Surrogate-model predictions

barium germanate (001) (P2₁2₁2₁) covered by YbHg(100) (Pm-3m)
functional: ML-predicted r²SCAN+rVV10
remark: this method failed a lab check: work of separation
work of separation: 0.98 J/m2

lanthanum tristannide (111) (Pm-3m) covered by palladium ditelluride (0001) (P-3m1)
functional: ML-predicted r²SCAN+rVV10
work of separation: 1.09 J/m2

nickel monoboride (010) (Cmcm) covered by palladium diantimonide (100) (Pa-3)
functional: ML-predicted r²SCAN+rVV10
work of separation: 1.64 J/m2

zirconium disilicide (021) (Cmcm) covered by LaZn(110) (Pm-3m)
functional: ML-predicted r²SCAN+rVV10
work of separation: 2.6 J/m2

SrMg₂As₂(0001) (P-3m1) covered by yttrium disilicide (10-11) (P6/mmm)
functional: ML-predicted r²SCAN+rVV10
remark: this method failed a lab check: work of separation
work of separation: 0.95 J/m2

barium telluride (100) (Fm-3m) covered by tungsten mononitride (0001) (P-6m2)
functional: ML-predicted r²SCAN+rVV10
remark: this method failed a lab check: work of separation
work of separation: 1.54 J/m2

lead telluride (110) (Fm-3m) covered by rhodium(111) (Fm-3m)
functional: ML-predicted r²SCAN+rVV10
remark: this method failed a lab check: work of separation
work of separation: 1.69 J/m2

diplatinum silicide (101) (I4/mmm) covered by AuZn(110) (Pm-3m)
functional: ML-predicted r²SCAN+rVV10
work of separation: 2.51 J/m2